Machine-learning estimates, not calculations

estimated r²SCAN+rVV10 run on film of ScRh3(100) on BeTe(110) (remark: this method failed a lab check: work of separation) finished: work of separation W_sep = 2.74 J/m2
estimated r²SCAN+rVV10 run on Fm-3m Co(100) on P-3m1 SrMg2N2(10-11) (remark: this method failed a lab check: work of separation) finished: work of separation W_sep = 0.94 J/m2
estimated r²SCAN+rVV10 run on film of ZrSi2(021) on TmMg(110) finished: work of separation W_sep = 2.93 J/m2
estimated r²SCAN+rVV10 run on film of CoGa3(100) on NaCl(100) (remark: this method failed a lab check: work of separation) finished: work of separation W_sep = 0.38 J/m2
estimated r²SCAN+rVV10 run on film of Cu2GeTe3(101) on RuAl(111) finished: work of separation W_sep = 3.41 J/m2
estimated r²SCAN+rVV10 run on Mg-terminated cubic perovskite-structured KMgF3(001)/Sb(0001) interface (remark: this method failed a lab check: a work of adhesion's change between two substrates) finished: work of separation W_sep = 0.22 J/m2
estimated r²SCAN+rVV10 run on fluorite-structured NiSi2(111)/Fe(110) interface (remark: this method has passed no lab check, and failed one on pairs that react) finished: work of separation W_sep = 3.65 J/m2
estimated r²SCAN+rVV10 run on film of SrCaGe(101) on AlGaN2(010) [wurtzite (10-10)] finished: work of separation W_sep = 1.95 J/m2
estimated r²SCAN+rVV10 run on film of ScSe(100) on FeP2(101) (remark: this method failed a lab check: work of separation) finished: work of separation W_sep = 2.17 J/m2
estimated r²SCAN+rVV10 run on Pm-3m TiRe(100) on Pmmn Ag3Sn(021) finished: work of separation W_sep = 3.46 J/m2
estimated r²SCAN+rVV10 run on C40-structured VSi2(11−21)/Ir(111) interface (remark: this method has passed no lab check, and failed one on pairs that react) finished: work of separation W_sep = 4.86 J/m2
estimated r²SCAN+rVV10 run on Fm-3m Pd(110) on Fddd Sc2Te3(001) (remark: this method failed a lab check: work of separation) finished: work of separation W_sep = 2.07 J/m2
estimated r²SCAN+rVV10 run on film of MgPdF6(0001) on SiO2(101) [P4_12_12] finished: work of separation W_sep = 1.45 J/m2
estimated r²SCAN+rVV10 run on film of YSe(100) on SrGa4(112) finished: work of separation W_sep = 1.02 J/m2
estimated r²SCAN+rVV10 run on FeB-structured ZrSi(111)/In(101) interface (remark: this method has passed no lab check, and failed one on pairs that react) finished: work of separation W_sep = 1.64 J/m2
estimated r²SCAN+rVV10 run on film of Xe(100) on Sr2In2O5(100) finished: work of separation W_sep = 0.2 J/m2
estimated r²SCAN+rVV10 run on film of TlBiTe2(10-14) on HfSe3(001) finished: work of separation W_sep = 0.35 J/m2
estimated r²SCAN+rVV10 run on film of LaMg3(110) on V3B4(001) finished: work of separation W_sep = 2.88 J/m2
estimated r²SCAN+rVV10 run on film of SrHfO3(010) on BaSrTi2O6(100) [perovskite (110)] finished: work of separation W_sep = 1.34 J/m2
estimated r²SCAN+rVV10 run on film of WC(10-11) on ThSe2(101) (remark: this method failed a lab check: work of separation) finished: work of separation W_sep = 2.18 J/m2
estimated r²SCAN+rVV10 run on film of ScAl3(110) on Li3Sb(110) (remark: this method failed a lab check: work of separation) finished: work of separation W_sep = 1.22 J/m2
estimated r²SCAN+rVV10 run on rutile-structured SnO2(110)/CoAl(110) interface (remark: this method failed a lab check: a work of adhesion's change between two substrates) finished: work of separation W_sep = 2.15 J/m2
estimated r²SCAN+rVV10 run on Fm-3m ScN(100) on P4/nmm LaOF(001) finished: work of separation W_sep = 0.91 J/m2
estimated r²SCAN+rVV10 run on P-31c Ti6O(10-10) on Fm-3m Li2S(111) (remark: this method failed a lab check: work of separation) finished: work of separation W_sep = 1.39 J/m2